Surrogate-model predictions

Task: estimate the ML-predicted r²SCAN+rVV10 result for P63/mmc Ti2GaN(0001) on P6222 TaGe2(0001).
Answer: separation work 5.46 J m⁻²

Task: estimate the ML-predicted r²SCAN+rVV10 result for the Cmc2_1 WP2(111)/I-42d AgAlS2(101) interface (remark: this method failed a lab check: work of separation).
Answer: separation work 1.19 J m⁻²

Task: estimate the ML-predicted r²SCAN+rVV10 result for Immm K2PtS2(011) on P42/mnm MgF2(100).
Answer: separation work 0.32 J m⁻²

Q: What does ML-predicted r²SCAN+rVV10 give for P-6m2 WC(10-10) on F-43m CdTe(100) (remark: this method failed a lab check: work of separation)?
A: The separation work is 0.64 J m⁻².